Surrogate-model predictions for real and hypothetical materials.

Q: What does ML-r2SCAN+rVV10 give for Ga23SnSiBi23 (Cm)?
A: The E_f is 0.03 eV atom⁻¹.

Q: What does ML-HSE06 give for TiSnWO7 (P21)?
A: The ion-clamped dielectric constant is 4.77.